Machine-learning estimates, not calculations

According to estimated HSE06, the Fe_i-N_i pair in baddeleyite-type HfO2 (remark: shallow levels aren't counted) has a (-1/-2) level measured from the valence band maximum of 3.65 eV.